{"formula": "tetragonal ZnF2 (zinc fluoride)", "sg": "#136", "case": "diffusion of interstitial fluorine, ion charge: -1, path: the easiest", "xc": "ML-r2SCAN on a learned potential's paths", "migration barrier [eV]": 0.0}
{"formula": "orthorhombic BaMnSc2S5", "sg": "#38", "xc": "ML-HSE", "electronic permittivity": 6.2}
{"formula": "tetragonal Cu2SrO4", "sg": "#88", "case": "Au_O defect", "xc": "ML-r2SCAN with HSE06 band edges", "remark": "further charges may be stable", "transition level above valence band (0/-1) [eV]": 1.9}
{"formula": "tetragonal FeC (iron monocarbide)", "sg": "#141", "xc": "ML-r²SCAN", "mean linear thermal expansion at 300 K [ppm/K]": 7}
{"formula": "N4SiAs5S2", "sg": "P21", "case": "(001) surface", "xc": "ML-RPBE", "adsorption energy of CO by RPBE [eV]": 0.0}
{"formula": "amorphous InGaSnSiOx (In:Ga:Sn:Si = 34:25:21:20)", "xc": "ML-r2SCAN+rVV10", "remark": "a learned potential made the glass", "formation energy [eV/atom]": -2.1}
{"formula": "hexagonal Ga2SiO5", "sg": "#194", "case": "T = 300 K", "xc": "ML-r²SCAN", "isotopically pure lattice thermal conductivity [W/(m K)]": 10}
{"formula": "rhombohedral K2TeO4 (potassium tellurate)", "sg": "#155", "xc": "ML-r2SCANh", "electronic permittivity": 2.5}
{"formula": "Ni2Si/AlGaN2 (000-1) stack", "xc": "ML-r2SCAN with HSE06 band edges", "remark": "this method failed a lab check", "electron barrier [eV]": 1.8}
{"formula": "monoclinic Na3Co(CN)6", "sg": "#14", "xc": "ML-HSE", "electronic permittivity": 2.3}
{"formula": "CrB4 (100) [Pnnm] on KF (100) [Fm-3m]", "xc": "ML-r2SCAN+rVV10 with HSE06 band edges", "remark": "this method failed a lab check", "electron barrier [eV]": 1.7}
{"formula": "monoclinic Ba2Ra2Ti3Nb6Zn3O31", "sg": "#15", "xc": "ML-HSE", "remark": "without LO-TO splitting", "highest zone-center phonon frequency [cm⁻¹]": 1001}
{"formula": "monoclinic ordered Mg0.5Zn0.5S", "sg": "#9", "case": "Ni_Mg defect", "xc": "an ML model of the study of a defect (r2SCAN, against HSE06's band edges, with one trapped carrier's self-interaction removed)", "remark": "further charges may be stable", "defect's formation energy in mid-gap, under the growth that favours it [eV]": 0.5}
{"formula": "monoclinic Fe5O7", "sg": "#8", "xc": "ML-HSE", "electronic permittivity": 6.7}
{"formula": "trigonal SrNb2F6", "sg": "#162", "case": "T = 300 K", "xc": "ML-r2SCAN+U", "isotopically pure lattice thermal conductivity [W/(m K)]": 3}
{"formula": "tetragonal Sr3Bi2O5I2", "sg": "#139", "xc": "ML-r2SCAN+rVV10", "hole mass [m_e]": 0.7}
{"formula": "monoclinic Hf2Ge5Se5S4", "sg": "#7", "xc": "ML-r2SCAN+rVV10", "predicted band gap [eV]": 0.8}
{"formula": "face-centered cubic platinum", "case": "dilute Ag solute", "xc": "ML-r²SCAN", "heat of solution from its element [eV]": 0.1}
{"formula": "tetragonal CsPb26Se26F", "sg": "#107", "xc": "ML-HSEsol", "formation energy [eV per atom]": -0.7}
{"formula": "interface of AlAs1−xPx (x = 0.125) with ZnSe1−xTex (x = 0.5) on a (110) GaAs substrate", "xc": "ML-HSE06 + SOC", "remark": "this method failed a lab check", "hole barrier from the first layer into the second [eV]": -0.3}
{"formula": "interface of β-(AlxGa1−x)2O3 (x = 0.375) with β-(AlxGa1−x)2O3 (x = 0.75) on a (010) β-In0.25Ga1.75O3 substrate", "xc": "an ML model of a dielectric-dependent hybrid + SOC", "remark": "this method failed a lab check", "hole barrier from the first layer into the second [eV]": 0.2}
{"formula": "triclinic Ra3GeO4", "sg": "#1", "xc": "ML-r2SCANh", "remark": "without LO-TO splitting", "highest zone-center phonon frequency [cm⁻¹]": 644}
{"formula": "amorphous YZrOx (Y:Zr = 69:31)", "xc": "ML-r2SCAN+rVV10", "remark": "a learned potential made the glass", "Young's modulus [GPa]": 121}
{"formula": "Ta-terminated TaN (0001) (ε-TaN type)/Os (0001) interface", "xc": "ML-r2SCAN+rVV10", "remark": "this method failed a lab check", "work of separation [J/m²]": 6.6}
{"formula": "Zn2BeO3", "sg": "Imm2", "case": "Al on Zn's site", "xc": "ML-r2SCAN with HSE06 band edges", "remark": "further charges may be stable", "transition level above valence band (+1/0) [eV]": 3.5}
{"formula": "amorphous SiTiZnOx (Si:Ti:Zn = 69:25:6)", "xc": "ML-r2SCAN+rVV10", "remark": "a learned potential made the glass", "Young's modulus [GPa]": 64}
{"formula": "Ta6O11", "sg": "P-1", "case": "(1-10) surface", "xc": "ML-r2SCAN+U+rVV10", "ionization potential [eV]": 4.4}
{"formula": "HgZnSe2", "sg": "Pmc21", "case": "Zn on Hg's site, in the growth that favours it most", "xc": "ML-r2SCAN with HSE06 band edges", "remark": "further charges may be stable", "formation energy with Fermi level in mid gap [eV]": 0.0}
{"formula": "amorphous SiYMgOx (Si:Y:Mg = 59:26:15)", "xc": "ML-r²SCAN", "remark": "a learned potential made the glass", "predicted gap with tail states [eV]": 4.6}
{"formula": "amorphous SiSrYOx (Si:Sr:Y = 69:22:9)", "xc": "ML-r²SCAN", "remark": "a learned potential made the glass", "static dielectric constant": 7.2}
{"formula": "orthorhombic ordered Rb0.5K0.5Te", "sg": "#55", "case": "N_Te defect", "xc": "ML-HSE", "remark": "further charges may be stable", "transition level above valence band (0/-1) [eV]": 1.1}
{"formula": "amorphous Ge–Se–S (31 at.% Ge, 13 at.% Se and 56 at.% S)", "xc": "ML-r2SCAN with HSE06's shift", "remark": "a learned potential made the glass; this method failed a lab check", "predicted Tauc gap [eV]": 2.2}